Estimates, from a fitted model

Columns: ML-estimated fundamental band gap [eV]; ML-estimated formation enthalpy [eV/atom]; ML-estimated bulk modulus B [GPa]
Mn2O18P4Te3 (C2/c, #15): 3.8, -2.01, 58
BaGa4Te7 (Pc, #7): 1.6, -0.74, 29
Nb2Tl3CuS12 (P21/c): 1.2, -0.56, 28
Ga0.6Sb1.4Te0.03: 0.54, -0.15, 46
Na2SnBr6: 3.0, -1.28, 13
Ni0.96Fe0.04O (C2/c, #15): 3.6, -1.27, 190
Cu5Ta2O10: 2.2, -1.72, 130
CsPr0.7Bi0.3HgSe3: 1.9, -1.17, 27
BeGeP2: 1.8, -0.36, 90
Gd2CBr2: 0.46, -1.52, 36
Bi2Cr5RbS11: 0.9, -0.81, 59
TiCo0.62Ni0.38O3: 2.2, -2.49, 180
Cs4Si(SbSe3)4: 1.5, -0.70, 15
Dy3Al0.97Ga0.03S6: 2.9, -2.10, 78
RbTe2H3O6: 4.1, -1.22, 23
HfO6Y2Zn: 5.2, -3.48, 160